- non-crystalline SiO₂-Al₂O₃-B₂O₃-Y₂O₃ (molar ratio 47.3:22.1:21.4:9.2): ML-r2SCAN+rVV10 (remark: a learned potential made the glass) ΔE_form -3.03 eV atom⁻¹
- non-crystalline Se₅₈Sb₂₈Ag₁₄: ML-r2SCAN+rVV10 (remark: a learned potential made the glass) ΔE_form -0.13 eV atom⁻¹